Neural-network predictions for possibly hypothetical materials

ML-DFT-r2SCAN gives Zr4W2Al3C3 [C2/c] an atomisation energy per atom including spin-orbit effects of 6.5 eV/atom.

ML-DFT-r2SCAN predicts that Sc3Hf3Pd2Pt [P-62m] has an imaginary dielectric function ε2 (interband only) at 5 eV of 9.

ML-DFT-HSE06 predicts that strontium nickel oxide (Sr₃NiO₄) [R3̄c, rhombohedral] has a magnetic energy difference ΔE = E_other − EFM (lowest-energy other order) of -1 meV per magnetic atom.

ML-DFT-r2SCAN predicts that lanthanum tungsten nitride (LaWN₃) [C2/c, monoclinic] has an estimated change in the smallest direct energy gap per unit volumetric strain of 0.0 eV.

ML-DFT-r2SCAN gives CaLa₃Al₆Hf₄Si₆O₁₀ [R3m, rhombohedral] an atomic volume of 16 A^3/atom.

ML-DFT-r2SCAN predicts that lutetium ruthenium selenide (Lu₅Ru₂Se₁₂) [C2/m, monoclinic] has a vibrational free energy F_vib at T = 200 K of -3 meV/atom.

ML-DFT-HSE06 predicts that potassium radium cadmium fluoride (K₅RaCd₂F₁₁) [P1̄, triclinic] has a density of 4.0 g/cm3.

ML-DFT-r2SCAN gives barium cobalt palladium antimonide (Ba₂CoPd₃Sb₄) [P4̄m2, tetragonal] a λ × ρ0 of 25 ×10⁻¹⁶ Ω m².